single-layer InSe/CoSi2 (110) by ML-r²SCAN+rVV10 → unrelaxed work of adhesion 0.61 J m-2
single-layer WSe2/Sb (01-12) by ML-r²SCAN+rVV10 → unrelaxed work of adhesion 0.35 J m-2
monolayer TiS3 on Cu3Au(111) by ML-r²SCAN+rVV10 → unrelaxed work of adhesion 1.04 J m-2
single-layer MoTe2/Sn (100) by ML-r²SCAN+rVV10 → unrelaxed work of adhesion 0.42 J m-2
single-layer Sb2Te3/Zn (10-10) by ML-r²SCAN+rVV10 → unrelaxed work of adhesion 0.45 J m-2
single-layer GeSe/Zn (10-10) by ML-r²SCAN+rVV10 → unrelaxed work of adhesion 0.56 J m-2
single-layer WSi2N4/Ni (111) by ML-r²SCAN+rVV10 → unrelaxed work of adhesion 0.51 J m-2
monolayer WS2 on Mg(0001) by ML-r²SCAN+rVV10 → unrelaxed work of adhesion 0.46 J m-2
monolayer InSe on Zr(0001) by ML-r²SCAN+rVV10 → unrelaxed work of adhesion 4.92 J m-2
monolayer HfSe2 on In(001) by ML-r²SCAN+rVV10 → unrelaxed work of adhesion 0.43 J m-2
single-layer InSe/graphite by ML-r²SCAN+rVV10 → unrelaxed work of adhesion 0.26 J m-2
single-layer GaS/Ag (110) by ML-r²SCAN+rVV10 → unrelaxed work of adhesion 0.50 J m-2
single-layer ZrSe3/Bi (01-12) by ML-r²SCAN+rVV10 → unrelaxed work of adhesion 0.52 J m-2
monolayer HfSe2 on Ir(110) by ML-r²SCAN+rVV10 → unrelaxed work of adhesion 1.63 J m-2
single-layer ZrSe2/Sb (01-12) by ML-r²SCAN+rVV10 → unrelaxed work of adhesion 0.36 J m-2
single-layer Bi2Te3/Sb (01-12) by ML-r²SCAN+rVV10 → unrelaxed work of adhesion 0.34 J m-2
single-layer WSSe (Se side down)/Cu (111) by ML-r²SCAN+rVV10 → unrelaxed work of adhesion 0.73 J m-2
monolayer MoTe2 on CoSi2(110) by ML-r²SCAN+rVV10 → unrelaxed work of adhesion 0.82 J m-2
single-layer GaS/ZrC (100) by ML-r²SCAN+rVV10 → unrelaxed work of adhesion 0.50 J m-2
single-layer ZrNCl/PdBi2 by ML-r²SCAN+rVV10 → unrelaxed work of adhesion 0.29 J m-2
single-layer GaS/Zr (0001) by ML-r²SCAN+rVV10 → unrelaxed work of adhesion 5.73 J m-2
single-layer SnS/Ti (11-20) by ML-r²SCAN+rVV10 → unrelaxed work of adhesion 5.59 J m-2
single-layer HfSe2/ZrSiSe by ML-r²SCAN+rVV10 → unrelaxed work of adhesion 0.26 J m-2
single-layer Bi2Se3/CoSi2 (110) by ML-r²SCAN+rVV10 → unrelaxed work of adhesion 1.50 J m-2